According to ML-r2SCAN meta-GGA, a-Hf₀.₅₇Sn₀.₄₃Ox (remark: a learned potential made the glass) has an εs of 17.
According to ML-r2SCAN+rVV10, a-InZnGaOx (In:Zn:Ga = 37:35:28) (remark: a learned potential made the glass) has a material density of 6.0 g/cm^3.
According to ML-r2SCAN meta-GGA, Y₂InGaN₄ (C2) (remark: without LO-TO splitting) has a top zone-centre optical mode of 649 cm^-1.
According to ML-r2SCAN+rVV10 with HSE06 band edges, tetragonal dimolybdenum boride (101) on top of monoclinic bismuth oxide (010) (remark: this method failed a lab check) has a φBn of 1.0 eV.
At the ML-r2SCAN+rVV10 level, D88 pentatitanium trisilicide (101̄0)/cubic LaRh₂(111) (remark: this method failed a lab check) shows a work per unit area to separate the interface into two free surfaces of 3.7 J/m^2.
According to ML-HSE06 hybrid DFT, antisite Li on the Si sublattice (Li_Si) in KLi₃SiO₄ (I4₁/a) (remark: further charges may be stable) has an acceptor ionization energy (0/-1) of 2.1 eV.
At the ML-r2SCAN+rVV10 level, a-In₀.₄Ge₀.₃₂Mg₀.₂₂Ga₀.₀₆O₁.₅₅ (remark: a learned potential made the glass) shows a formation energy of -2.0 eV atom⁻¹.
According to ML-r2SCAN meta-GGA, VCuSi (P2₁/c) has a predicted bandgap of 0.0 eV.
At the ML model of a dielectric-dependent hybrid with spin–orbit coupling level, the SrHfₓTi₁₋ₓO₃ (x = 0.25)/potassium tantalate interface, pseudomorphic on PbTiO₃(001) (remark: this method failed a lab check) shows a CBO (KTaO₃ relative to SrHf₀.₂₅Ti₀.₇₅O₃) of -0.1 eV.
According to ML-r2SCAN meta-GGA, Pt₃Mg₂Sb (Immm) has a predicted bandgap of 0.0 eV.
According to ML-r2SCAN with HSE06 band edges, a ZrNi/H-terminated diamond(111) Schottky contact (remark: this method failed a lab check) has a φBn of 4.1 eV.
According to ML-r2SCAN+rVV10, amorphous Ba67La33 oxide (remark: a learned potential made the glass) has a formation energy of -3.1 eV atom⁻¹.
According to ML-r2SCAN meta-GGA, BaCa3Y3ScSe10 (Cmcm) has a high-frequency dielectric constant ε∞ (r2SCAN) of 6.1.
At the ML-r2SCAN+rVV10 level, Ba2SnBiP (P21/m) shows a bulk modulus B of 28 GPa.
According to ML-r2SCAN meta-GGA, BeZn₂Si₄C₅ (R3) (remark: without LO-TO splitting) has a top zone-centre optical mode of 932 cm^-1.
At the ML-HSE06 hybrid DFT level, substitutional F on the O site (F_O) in ZnO (zinc oxide) (P6₃mc) (remark: further charges may be stable) shows a (+1/0) CTL above the VBM of 2.5 eV.
According to ML-r2SCAN and r2SCAN+rVV10, RbErTe₂ (R3̄m) has a total (electronic + ionic) dielectric constant of 11.
At the ML-r2SCAN meta-GGA level, the (011) surface plane of VGaO₄ (C222₁) shows an ionisation energy of 8.2 eV.
According to an ML model of a learned potential, amorphous Si13As24Se63 has a mass density ρm of 3.7 g/cm^3.
At the ML-r2SCAN+rVV10, quasi-harmonic to first order level, stannite Cu₂ZnGeTe₄ shows a r²SCAN orientation-averaged coefficient of linear thermal expansion at 300 K of 10 ppm/K.
According to ML-r2SCAN+rVV10, Sr2CaP4 (Fdd2) (at 300 K) has a κ_lat without phonon-isotope scattering of 2.3 W/mK.
According to ML-r2SCAN with HSE06 band edges, a Ti₂AlC/diamond(110) Schottky contact (remark: this method failed a lab check) has a φBn of 4.5 eV.
At the ML-r2SCAN+rVV10 level, SrPt (P63/mmc) shows a heat of formation of -0.9 eV atom⁻¹.
At the ML-r2SCAN+rVV10 level, the interface between palladium(111) and cuprite-structured cuprous oxide (111) (remark: this method failed a lab check) shows a reversible work per unit area to separate the interface into two free surfaces of 2.2 J/m^2.
According to ML-r2SCAN+rVV10, Ca₂SbF (P222₁) has an effective mass of a hole (m*h) of 0.5 m_e.
At the ML-HSE06 hybrid DFT level, substitutional vanadium on the Sb site in PtSiSb (Pbca) (remark: further charges may be stable) shows an acceptor ionization energy (0/-1) of 0.1 eV.
According to ML-r2SCAN meta-GGA, Ca₃SnTeO₃ (Pm) has a G of 28 GPa.
At the ML-r2SCAN+U level, Rb2UOI5 (I4mm) shows an effective mass of electrons of 11 m_e.
At the ML-r2SCAN+rVV10 with HSE06 band edges level, cubic scandium trialuminide (110) on top of indium monoselenide (0001) [P6₃/mmc] (remark: this method failed a lab check) shows a φBn of 0.3 eV.
At the ML-r2SCAN+rVV10 level, PdTeICl (P1̄) shows a directionally averaged lattice thermal conductivity κl at 300 K for a monoisotopic composition (Peierls–Boltzmann equation, r2SCAN) of 1.9 W/mK.
According to ML-r2SCAN+rVV10, cubic perovskite rubidium calcium fluoride (100)/orthorhombic Rb₂Se₃(110) (remark: this method failed a lab check) has a work per unit area to separate the interface into two free surfaces of 0.3 J/m^2.
According to ML-r2SCAN meta-GGA, Li3CaSbO5 (P-1) (remark: without LO-TO splitting) has a top zone-centre optical mode of 706 cm^-1.